Machine-learning estimates, not calculations

tetragonal Hf$_2$Si (001) grown on fcc Au (100)
functional: estimated r2SCAN+rVV10
W$_{sep}$: 4.46 J/m2